Estimates for ideal, clean interfaces

We ran estimated r2SCAN+rVV10 on a film of Ba2PbO4 (112) on ScAlN2 (100) [wurtzite (11-20)] and found that its work of separation is 2.02 J m-2.

When a film of PdGa (100) on Mo3Al2C (100) is calculated with estimated r2SCAN+rVV10, the work of separation is 3.17 J m-2.

We ran estimated r2SCAN+rVV10 on P4/mmm NbRu(101) on F-43m GaN(100) (remark: this method failed a lab check: work of separation) and found that its work of separation is 5.02 J m-2.

We ran estimated r2SCAN+rVV10 on a film of Li (111) on MoP (10-10) and found that its work of separation is 2.47 J m-2.